1. CdO(100)/SrMoO4(001) interface: ML-r2SCAN+rVV10 with HSE06 band edges VBM of CdO relative to SrMoO4 1.98 eV